Estimates, from a fitted model

Table. ML-estimated Debye characteristic temperature [K].
monoclinic NaAl(SO$_4$)$_2$ (anhydrous sodium alum) [C2/m, monoclinic] 496
Cu0.85H5Pt0.15C6Se 243
Ba$_3$O$_3$Pb$_3$Pd$_4$ 171
Rh$_{0.77}$Pt$_{0.23}$Te$_2$ 221
CaAs$_{12}$Os$_4$ 350
tetragonal Mo$_5$Si$_{2.2}$P$_{0.8}$ [I4/mcm, tetragonal] 447
CaGe$_3$Pt 263
Hf$_{0.92}$Zr$_{0.08}$Te$_2$ 170
TmTlP$_4$ 254
HfRe$_2$Se 267
B$_2$Ir$_2$W 266
Zr$_3$Cu$_8$ 303
SiBiSe3 189
DyCrSi$_3$ 419
Li$_{0.285}$Cu$_{0.015}$TaS$_2$ 257
DyMn6As6 326
Cs$_6$Te$_4$O$_9$ 158
cubic HgCr$_2$Se$_{3.75}$S$_{0.25}$ [Fd-3m, cubic] 201
PrDy$_{0.67}$Ce$_{4.33}$ 134
Nb$_3$Co$_{0.05}$Au$_{0.95}$ 267
MnAl2Au6 170
ScTa$_3$Hg$_4$ 231
NiSn$_4$ 232
LiGa8Cu4 [P6/mmm] 346
Mn$_3$InIr 325
SrPd$_2$Ga$_2$ 223
AgBi2Ce 173
Nb1.14Ru0.86 359
PdCu7 327
YCo3.44Cu0.56B 429
TaAg$_3$S$_4$ 157
Mn$_{2.76}$Fe$_{0.2079}$Ru$_{0.0021}$Pt$_{1.03}$ 336